Machine-learning estimates, not calculations

At the ML-predicted r²SCAN+rVV10 level, a film of ZnAs2(100) (P21/c) on BaTiO3(100) (P4mm) shows a work per unit area to separate the interface into two free surfaces of 0.6 J/m².
According to ML-predicted r²SCAN+rVV10, Y(0001) on ZrSiO4(100) (zircon structure) (remark: this method failed a lab check: a work of adhesion's change between two substrates) has a reversible work per unit area to separate the interface into two free surfaces of 1.9 J/m².